{"compound": "In0.125Al0.875As0.25Sb0.75/In0.6875Al0.3125P on InP(001)", "method": "ML-HSE06 with spin–orbit coupling", "remark": "this method failed a lab check", "valence band offset (In0.125Al0.875As0.25Sb0.75 relative to In0.6875Al0.3125P) [eV]": 0.86}
{"compound": "Hf4Nb8CuAu2", "space_group": "I4mm", "method": "ML-DFT (r2SCAN)", "modulus of rigidity [GPa]": 47.1}
{"compound": "a-Sc-Y-Si-Ti-O (cation ratio Sc:Y:Si:Ti = 41:30:16:13)", "method": "an ML model of a learned potential", "specific mass [g/cm³]": 4.10}
{"compound": "Pa2Ta9Ge6C8", "space_group": "Pc", "method": "ML-DFT (r2SCAN)", "estimated band-gap energy [eV]": 0.00}
{"compound": "Cd0.1875Mg0.8125S/AlAs0.6875Sb0.3125 on GaAs0.6875Sb0.3125(001)", "method": "ML-HSE06 with spin–orbit coupling", "remark": "this method failed a lab check", "valence band offset (Cd0.1875Mg0.8125S relative to AlAs0.6875Sb0.3125) [eV]": -2.24}
{"compound": "Fm-3m LiF(100) on top of P-3m1 Pd3P2S8(0001)", "method": "ML-r2SCAN+rVV10", "remark": "this method failed a lab check", "work of separation W_sep [J m⁻²]": 0.12}
{"compound": "Pd(001) on LiTaO3(10−10) (lithium niobate structure)", "method": "ML-r2SCAN+rVV10 with HSE06 band edges", "Φ_Bn [eV]": 2.06}
{"compound": "Ca3Y3Ni4", "space_group": "Amm2", "method": "ML-DFT (r2SCAN)", "modulus of rigidity [GPa]": 20.1}